# Neural-network predictions for known or invented materials

crystal & space group & case & method & remark & result \\
\hline
Cu3BiSe3 & R-3 & H(i) defect, growth conditions most conducive to defect formation & ML-r2SCAN with HSE06 band edges & further charges may be stable & defect formation energy with E_F halfway between the VBM and CBM 1.56 eV \\
InN(11-20)/K2UO4(001) junction & - & - & ML-r2SCAN+rVV10 & this method failed a lab check & work of separation W_sep 0.95 J/m^2 \\
AlZnY2 & I4/mmm & (102) slab & ML-RPBE & - & ΔE_H (RPBE) -0.74 eV \\
OsSrO4 & Cmcm & - & ML-r2SCAN meta-GGA & - & compression modulus 101 GPa \\